Estimated by a model fitted to DFT

{"formula": "silicon", "case": "cobalt interstitial beside carbon in place of one silicon atom", "xc": "surrogate HSE06", "neutral complex dissociation energy [eV]": 0.08}
{"formula": "2H-AlN", "case": "Be at an Al site paired with a Fe interstitial", "xc": "estimated HSE06", "binding energy (positive if they attract) (Be_Al(-1) + Fe_i(+1) → Be_Al–Fe_i(0)) [eV]": 1.27}